These notes report only estimates from a machine-learned model of what the named methods would give, not calculations or measurements. Some random noise has been added.

The predicted interfacial work of separation for an overlayer of Co (0001) on rock salt-type TaN (110) with an amount of Al equivalent to 1/3 ML at the buried interface (remark: not checked against measurements), using ML-DFT (r2SCAN), is about 3.40 J m⁻².
The binding energy (positive if bound) for neutral defects for a sodium–iron defect pair (Naᵢ–Feᵢ) in anatase TiO₂ (I4₁/amd, no. 141), according to ML-hybrid DFT (HSE06), is 0.76 eV.
System: the Al–Sb complex (Al_Cu–Sb_Cu) in cuprite cuprous oxide; functional: ML-hybrid DFT (HSE06); binding energy (positive if they attract) (between neutral defects): 1.75 eV.
Going by ML-hybrid DFT (HSE06), the binding energy (positive if they attract) (between neutral defects) for a complex of the chromium interstitial and a vacancy on the tellurium sublattice in cubic zinc telluride should be about 1.4 eV.
